This document contains no calculations or measurements, only machine-learned estimates of what each named method would give. Some random noise has been added.

For the W(110)-on-orthorhombic perovskite-type YAlO3(010) interface carrying 1.4e15 atoms/cm² of F (remark: not checked against measurements), the relaxed interfacial work of separation expected from estimated r2SCAN is 1.3 J/m².
The short answer is that the estimated r2SCAN dopant segregation energy (positive if the dopant prefers the semiconductor interior to every interface site) for a substitutional B atom at the interface of PtPb4 (relaxed from COD 1539051) on Ge(111) (remark: an idealized interface) is -0.20 eV.
Result for substitutional Ag on the Ce site next to one Na atom in place of a host Ce atom in fluorite CeO2, estimated HSE06 level, neutral-state binding energy: -0.3 eV.
Within estimated HSE06, the binding energy (separated minus paired, all defects neutral) for one Mn atom in an interstitial position next to Pt at an interstitial site in zinc-blende ZnTe comes to 1.17 eV.
Entry for a layer of Pd(111) on a substrate of MoC(10-10) (tungsten carbide structure) with 3.7e14 atoms/cm² of C sandwiched between them (remark: not checked against measurements): estimated r2SCAN work of separation (relaxed, with the impurity staying on whichever surface gives the lower energy) = about 2.9 J/m².
With exchange and correlation described by estimated r2SCAN, the interface segregation energy (lowest-energy interface site minus semiconductor bulk site) for PtGe (MnP type) on Si(001) with an extra Sc atom between lattice sites at the interface (remark: an idealized interface) is -2.70 eV.
Within estimated r2SCAN, the work of separation after relaxation for the Nb(110)-on-LiF(110) (rock salt structure) interface carrying P at a dose of 6.0e14 cm^-2 (remark: not checked against measurements) comes to 0.11 J/m².
The estimated r2SCAN number for the relaxed separation work of the Rh(111)/β-YF3-type YF3(010) interface after the addition of O at 8.1 atoms per nm² (remark: not checked against measurements) is 0.18 J/m².
For the La5Si3/Si(001) interface with substitutional Bi on the Si site (remark: an idealized interface), the segregation energy (dopant energy at the best interface site minus that inside the semiconductor) at the estimated r2SCAN level of theory is -1.5 eV.
